Cd1 Gd2 Ru1 (No. 123) by ML-DFT (r2SCAN) -> estimated band gap Eg 0.00 eV
55.5P2O5·31.9MgO·12.6B2O3 glass by ML-r2SCAN+rVV10 (remark: a learned potential made the glass) -> formation energy E_f -2.49 eV per atom
CdTa2O6 (I4/m) by ML-DFT (r2SCAN) (remark: without LO-TO splitting) -> highest Γ-point phonon frequency 887 cm^-1
Cu1 Li1 Se4 Y2 (No. 14), nickel substituting for yttrium (Ni_Y) by ML-hybrid DFT (HSE06) (remark: further charges may be stable) -> acceptor level (0/-1) above Ev 0.09 eV
O6 Ti2 Zr1 (No. 12) by ML-r2SCANh -> static k value 34.0
B4 Ni1 O7 (No. 216) by ML-r2SCAN+U and HSE06 -> static k value 7.8
Cd1 S1 (No. 216), sulfur antisite on the cadmium site (S_Cd) by ML-DD-RSH-CAM (remark: further charges may be stable) -> donor level (+1/0) above Ev 1.21 eV
NH4ZnBr3 (P1), (010) surface, from the bulk band edges by ML-hybrid DFT (HSE06) -> valence band maximum below the vacuum level 7.51 eV
SrTi0.5Hf0.5O3–Y0.5La0.5ScO3 heterointerface, strained to NaNbO3 (001) by an ML model of a dielectric-dependent hybrid with spin–orbit coupling (remark: this method failed a lab check) -> barrier height for holes going from the first layer to the second layer -0.26 eV
30.8Y2O3·49.6SiO2·19.5Al2O3 glass by ML-DFT (r2SCAN) (remark: a learned potential made the glass) -> energy of formation -3.36 eV per atom
Si0.85Sc0.15O0.508N0.944 glass by ML-r2SCAN with HSE06's shift (remark: a learned potential made the glass; this method failed a lab check) -> estimated band gap energy by the Tauc method 4.34 eV
crystalline HfZrN2/ZrO2, with 4.5 interfacial O atoms per nm² by ML-DFT (r2SCAN) (remark: a learned potential made the glass; this method failed a lab check) -> effective workfunction Φ_eff 3.79 eV
Nb5Ge3 (I4/mcm), (110) surface by ML-DFT (r2SCAN) -> vacuum work function 4.39 eV
Cu2 Ti2 Zn1 (No. 65) by ML-DFT (r2SCAN) -> ΔHf -0.13 eV per atom
Sr3GeO(010)/Ge(110) junction, coincidence cell 2 by ML-r2SCAN+rVV10 with HSE06 band edges -> barrier height for holes going from the film to the substrate -0.04 eV
Ge31Si8Te41Se20 glass by an ML model of a learned potential -> ρ 4.74 g/cm³